Surrogate-model predictions

When Pd interstitial migration in zinc-blende AsGa (neutral charge state) is calculated with ML-estimated DFT-r2SCAN, the migration barrier is 0.29 eV.

We ran ML-estimated DFT-HSE06 on the Sr_{Ga}–Ca_{In} complex in indium gallium zinc oxide InGaZnO4 (space group P2/m, #10) (atomically ordered alloy) and found that its binding energy of the complex for Ca_{In}^+ + Sr_{Ga}^+ ⇌ (Ca_{In}–Sr_{Ga})^2+ (energy cost of separating the pair) is 0.34 eV.

When N interstitial migration in polar orthorhombic HfO2 (3- charge state) is calculated with ML-DFT-HSE06, the migration barrier is 1.3 eV.

When Zr on Ga's site next to a vacancy of In in CuAu-I ordered InGaAs2 (space group P-4m2) (an ordered alloy) is calculated with ML-predicted DFT-HSE06 (remark: shallow levels aren't counted), the acceptor level (0/-) above E_v is 0.22 eV.

When the Co_{i}–La_{Ga} complex in zinc-blende GaP (space group F-43m, #216) is calculated with estimated DFT-HSE06, the binding energy of the complex for La_{Ga}^0 + Co_{i}^- ⇌ (La_{Ga}–Co_{i})^- (energy cost of separating the pair) is 0.23 eV.

We ran surrogate DFT-HSE06 on Fe on Al's site next to Mg on Al's site in α-Al2O3 (space group R-3c) (remark: shallow levels aren't counted) and found that its double acceptor level (-/2-) below E_c is 3.34 eV.

We ran estimated DFT-HSE06 on the Zn_{Si}–F_{Si} complex in diamond cubic Si and found that its binding energy of the complex for F_{Si}^2+ + Zn_{Si}^- ⇌ (F_{Si}–Zn_{Si})^+ (energy cost of separating the pair) is 3.26 eV.

We ran ML-DFT-HSE06 on the Cl_{O}–Be_{Cu} complex in cuprite (Cu2O) and found that its binding energy of the complex for Be_{Cu}^+ + Cl_{O}^- ⇌ (Be_{Cu}–Cl_{O})^0 (energy cost of separating the pair) is 1.26 eV.

We ran ML-DFT-HSE06 on the Fe_{i}–In_{Zn} complex in wurtzite OZn (space group P63mc, #186) and found that its binding energy of the complex for In_{Zn}^+ + Fe_{i}^0 ⇌ (In_{Zn}–Fe_{i})^+ (energy cost of separating the pair) is -0.02 eV.

We ran estimated DFT-HSE06 on the C_{i}–O_{N} complex in w-AlN (remark: shallow levels aren't counted) and found that its triple donor level (3+/2+) above E_v is 0.85 eV.

We ran ML-estimated DFT-r2SCAN on vanadium migration by the interstitial mechanism in SiC (space group F-43m) (3C, charge +1) and found that its migration barrier is 2.86 eV.

When Te migration by the vacancy mechanism in GaN (space group P63mc) (wurtzite, on N's site, paired with a vacancy of N, charge +2) is calculated with estimated DFT-r2SCAN, the migration barrier is 4.35 eV.

We ran surrogate DFT-HSE06 on the Na_{i}–Al_{B} complex in h-BN and found that its binding energy of the complex for Fermi level at the conduction band minimum (energy cost of separating the pair) is 2.35 eV.

When B on Ga's site next to Re on Ga's site in β-Ga2O3 (space group C2/m) is calculated with ML-estimated DFT-HSE06, the binding energy of the complex for B_{Ga}^0 + Re_{Ga}^0 ⇌ (B_{Ga}–Re_{Ga})^0 (energy cost of separating the pair) is 0.2 eV.

When the C_{O}–As_{O} complex in quartz (O2Si) (space group P3221, #154) is calculated with estimated DFT-HSE06 (remark: shallow levels aren't counted), the transition level (-/3-) above E_v is 6.74 eV.

When Zr on Si's site next to a vacancy of Si in Si2N2O (space group Cmc21) is calculated with ML-DFT-HSE06, the binding energy of the complex for Zr_{Si}^0 + Va_{Si}^+ ⇌ (Zr_{Si}–Va_{Si})^+ (energy cost of separating the pair) is 1.59 eV.

We ran estimated DFT-r2SCAN on H migration by the interstitial mechanism in InP (space group F-43m) (zinc-blende, charge -1) and found that its migration barrier is 1.09 eV.

When the Va_{Hf}–Zn_{Hf} complex in ordered Hf0.5Zr0.5O2 (space group Pc, #7) (atomically ordered alloy) is calculated with estimated DFT-HSE06, the binding energy of the complex for Fermi level at the conduction band minimum (energy cost of separating the pair) is -0.92 eV.

When Zr interstitial migration in zinc-blende AlAs (neutral charge state) is calculated with ML-DFT-r2SCAN, the migration barrier is 1.95 eV.

We ran surrogate DFT-r2SCAN on Ru migration by the interstitial mechanism in ZnSe (space group F-43m) (zinc-blende, charge +2) and found that its migration barrier is 1.1 eV.

We ran surrogate DFT-HSE06 on Sc on Zr's site next to a vacancy of Zr in monoclinic ZrO2 (space group P21/c) and found that its binding energy of the complex for Sc_{Zr}^- + Va_{Zr}^4- ⇌ (Sc_{Zr}–Va_{Zr})^5- (energy cost of separating the pair) is -0.57 eV.

When the Mn_{i}–N_{O} complex in cubic O3Y2 (space group Ia-3, #206) is calculated with ML-estimated DFT-HSE06, the binding energy of the complex for N_{O}^0 + Mn_{i}^3+ ⇌ (N_{O}–Mn_{i})^3+ (energy cost of separating the pair) is 1.14 eV.

When migration of the Nb_{Mg}–Va_{Mg} pair in rock-salt MgO (neutral charge state) is calculated with surrogate DFT-r2SCAN, the migration barrier is 3.24 eV.

We ran ML-estimated DFT-HSE06 on the C_{O}–Ba_{In} complex in cubic In2O3 and found that its binding energy of the complex for Ba_{In}^- + C_{O}^4+ ⇌ (Ba_{In}–C_{O})^3+ (energy cost of separating the pair) is 1.99 eV.

When a defect pair of interstitial vanadium and a single vacancy in diamond (C) is calculated with surrogate DFT-HSE06, the binding energy of the complex for neutral pair from neutral constituents (energy cost of separating the pair) is 9.03 eV.

When Fe migration by the interstitial mechanism in Si3N4 (space group P63/m) (β-phase, charge +2) is calculated with ML-predicted DFT-HSE06, the migration barrier is 0.38 eV.

We ran ML-estimated DFT-HSE06 on the F_{i}–C_{O} complex in hexagonal La2O3 and found that its binding energy of the complex for C_{O}^0 + F_{i}^- ⇌ (C_{O}–F_{i})^- (energy cost of separating the pair) is 0.96 eV.

We ran ML-estimated DFT-r2SCAN on Au interstitial migration in wurtzite BeO (1- charge state) and found that its migration barrier is 1.15 eV.

We ran ML-predicted DFT-HSE06 on Cr interstitial migration in ordered zinc-blende Si0.5Ge0.5 (3+ charge state) and found that its migration barrier is 1.34 eV.

When B migration by the vacancy mechanism in CdTe (space group F-43m) (zinc-blende, on Cd's site, paired with a vacancy of Cd, charge -1) is calculated with ML-predicted DFT-HSE06, the migration barrier is 2.13 eV.

When the Na_{i}–P_{Sn} complex in alpha-OSn is calculated with ML-predicted DFT-HSE06, the binding energy of the complex for Fermi level in the middle of the gap (energy cost of separating the pair) is 0.26 eV.